However they are worded, all statements below give machine-learned estimates of the named method's results, not calculations or measurements. Some random noise has been added.

For the 1NN complex of a single F atom replacing C with Be on the Si sublattice in 3C-SiC, the neutral-pair binding energy (positive when the pair is more stable than its separate neutral parts) at the surrogate HSE06 level of theory is 4.6 eV.
In surrogate HSE06, the neutral binding energy (referenced to the two isolated neutral defects, positive if pairing is favoured) associated with N on the O sublattice in the first coordination shell of the B_i defect in wurtzite ZnO is 2.5 eV.
The neutral complex binding energy for the first-neighbour pair formed by an interstitial Au atom and a single Ag interstitial in WS2 (P63/mmc), according to surrogate HSE06, is 0.75 eV.
The binding energy obtained with surrogate HSE06 for Sb occupying one S site and a vacant W site side by side in bulk 2H-WS2 (remark: all defects neutral) is 1.39 eV.
The surrogate HSE06 complex binding energy (sum of the two neutral formation energies minus that of the neutral pair) for a defect pair in fluorite CaF2 with Li at a site normally held by Ca next to Ti occupying one Ca site is 7.4 eV.
We consider Li occupying one In site as a nearest neighbour of Li on the Ga sublattice in InGaAs2 (P-4m2), for which the surrogate HSE06 complex binding energy (sum of the two neutral formation energies minus that of the neutral pair) is 0.22 eV.
Within surrogate HSE06, the defect binding energy (pair and separate parts all uncharged, positive means bound) for the first-neighbour pair formed by an interstitial Co atom and an extra O atom between lattice sites in ZrSiO4 (I41/amd) comes to 4.3 eV.
The predicted pairing energy (isolated neutral defects minus neutral pair, positive if bound) for a single Zn interstitial directly beside one Ni atom in an interstitial position in zinc-blende GaSb, using surrogate HSE06, is about 1.0 eV.
Checked the surrogate HSE06 pair dissociation energy (energy needed to split the neutral pair into isolated neutral defects) for Br on the N sublattice in the first coordination shell of one Hf atom in an interstitial position in wurtzite GaN and got -1.1 eV.
In surrogate HSE06, the defect-pair binding energy (all species neutral, positive for attraction) associated with Si occupying one Y site next to H on the O sublattice in bixbyite Y2O3 is about 2.65 eV.
Using surrogate HSE06, we find that the pair stabilization energy (energy saved by combining two neutral defects into a neutral complex) for the nearest-neighbour pair of the Ti_i defect and Mg at a site normally held by Ge in GeO2 (P3121) is about 7.5 eV.
The surrogate HSE06 result for the neutral-state binding energy of a defect pair in HfSiO4 with interstitial Co next to Ni at a site normally held by Hf is 7.7 eV.
With exchange and correlation described by surrogate HSE06, the binding energy (neutral pair relative to its separate neutral parts, positive if bound) for the Bi-on-O substitution adjacent to one Br atom in place of a host O atom in bixbyite In2O3 is 0.42 eV.
